Neither calculated nor measured, every value below is a machine-learned model's estimate of what the named method would find. Some random noise has been added.

The pairing energy for neutral defects (positive means attraction) that ML-predicted HSE06 assigns to Br on As's site next to interstitial C in cubic BAs (F-43m) is about 1.95 eV.
The ML-predicted HSE06 prediction for the binding energy (positive if they attract) (between neutral defects) of the Cr interstitial neighboring the Hf interstitial in anatase titanium dioxide (I41/amd, no. 141) is 0.0 eV.
Density functional theory with ML-predicted HSE06 puts the binding energy of the complex (neutral pair from neutral constituents, isolated defects minus complex) for Au replacing Mo neighboring H replacing S in 2H-MoS2 at 1.3 eV.
The binding energy (positive if they attract) (between neutral defects) for an As atom occupying a S lattice site adjacent to a vacancy on the S sublattice in cubic ZnS, according to ML-predicted HSE06, is about 3.00 eV.
Applied to Pt on Ga's site next to interstitial Ta in β-Ga2O3 (C2/m), ML-predicted HSE06 gives the binding energy (positive if they attract) (between neutral defects) as 2.9 eV.
Question: For the complex formed by an Al vacancy defect and a Cr substitutional on Al in aluminum arsenide (AlAs), what is the pair binding energy (positive means attraction) for neutral pair from neutral constituents in ML-predicted HSE06? Answer: 0.9 eV.
If you need the E_b (neutral defects, > 0 is attractive) for the W_i–Mo_i center in 2H-WSe2 (P63/mmc), ML-predicted HSE06 gives 3.3 eV.
The ML-predicted HSE06 number for the Eb for neutral pair from neutral constituents (positive if bound) of B on W's site next to Ba on W's site in 2H-WSe2 (P63/mmc) is 1.6 eV.
The ML-predicted HSE06 result for the pairwise binding energy of a single aluminum adatom and an adsorbed molybdenum atom side by side in 1L MoS2 (remark: all defects neutral) is 0.7 eV.
For an adsorbed aluminum atom and an added gold atom on top of the layer in adjacent positions in the 1L WSe2 lattice, the ML-predicted HSE06 binding energy (cost of moving the two defects far apart, all species neutral) is about 2.36 eV.
We consider As on O's site next to P on O's site in hexagonal La2O3 (P-3m1), for which the ML-predicted HSE06 binding energy (positive if they attract) (between neutral defects) is 0.27 eV.
What does ML-predicted HSE06 give for the binding energy (positive if they attract) (between neutral defects) of P on O's site next to interstitial Ni in Cu2O (Pn-3m)? about 2.3 eV.
ML-predicted HSE06 predicts the association energy (neutral pair from neutral constituents, energy released on pairing) for F on Sb's site next to interstitial S in zinc-blende GaSb (F-43m) to be 3.5 eV.
Applied to the bismuth–nickel complex (Bi_Zn–Ni_Zn) in cubic zinc sulphide, ML-predicted HSE06 gives the E_bind (neutral pair from neutral constituents, > 0 is attractive) as 1.8 eV.
Turning to Bi on Al's site next to Se on O's site in theta-Al2O3, the ML-predicted HSE06 E_b (isolated defects minus complex) for neutral defects amounts to about -0.3 eV.
